README: all listed values are machine-learned estimates of what the stated method would give and should not be cited as calculations or measurements. Some random noise has been added.

The surrogate HSE06 number for the pair binding energy (neutral pair from neutral constituents, positive if bound) of a defect pair of an interstitial Ag atom and W at the Si position in sinoite (disilicon dinitride oxide) is 4.34 eV.
Note on a chlorine–bismuth defect pair (Cl_{i}–Bi_{N}) in gallium mononitride: binding energy (positive if they attract) (between neutral defects) with surrogate HSE06 is -0.1 eV.
In the surrogate HSE06 description of a selenium–selenium defect pair (Se_N–Se_N) in β-trisilicon tetranitride, the pairing energy (neutral pair from neutral constituents, > 0 is attractive) is about 0.4 eV.
For the Mn interstitial at the junction of Y2Au and silicon(110) (remark: an idealized interface), surrogate r²SCAN gives the bulk-to-interface transfer energy (dopant energy at the best interface site minus that in the semiconductor) as -2.0 eV.
The surrogate r²SCAN value of the minimum segregation energy (interface minus semiconductor interior, at the most favourable site) for the Pt interstitial in the interfacial region of a-Ti0.6Zn0.4O1.6/SiGe(001) (remark: an idealized interface; a learned potential made the glass) is -0.7 eV.
Modelling 1L-MoTe2 containing a single Nb adatom and an added Sc atom on top of the layer as nearest neighbours with surrogate HSE06, one finds that the defect-pair binding energy (all species neutral, positive for attraction) is 2.44 eV.
Next is the Fe_i defect at the boundary between silicon(111) and a film of PdCu3 (remark: an idealized interface), where surrogate r²SCAN puts the best-site segregation energy at about -2.2 eV.
In this work, the relaxed separation work (lower of the values for leaving the impurity on the film or on the substrate) for the gold(001)/hafnium oxide (111) (baddeleyite structure) boundary decorated with C at a coverage of 0.67 ML (remark: not checked against measurements) at the surrogate r²SCAN level is 0.65 J/m².
Within surrogate r²SCAN+rVV10, the relaxed film-substrate work of separation for an interface holding 9.3e14 O atoms per square centimetre between aluminum(001) and rhenium diboride (10-10) (rhenium diboride structure) (remark: this method has passed no lab check, and failed one on pairs that react) comes to about 2.2 J/m².
The table lists the surrogate r²SCAN+rVV10 work of separation (relaxed separated slabs minus the joined interface, per unit area, with the impurity on its preferred side) for the titanium aluminide (101)/tantalum monoboride (111) (CrB structure) interface after the addition of P at a coverage of 0.62 ML (remark: this method has passed no lab check, and failed one on pairs that react) as about 2.6 J/m².
Modelling a film of platinum(111) on lanthanum indate (001) (orthorhombic perovskite structure) with Cr at a dose of 1.1e15 cm^-2 at the interface (remark: not checked against measurements) with surrogate r²SCAN, one finds that the relaxed work of adhesion is 2.3 J/m².
Evaluating the segregation energy (final minus initial energy as the dopant leaves the semiconductor interior for the best interface site) for the Sb-on-Si substitution at the junction of rhodium silicide (FeSi type) and SiGe(001) (remark: an idealized interface) with surrogate r²SCAN gives -0.57 eV.
For a pair made of Sc at an interstitial site and Zn at an interstitial site (Sc_{i}–Zn_{i}) in elemental silicon-I, the surrogate HSE06 E_b (neutral defects, positive means attraction) is 0.9 eV.
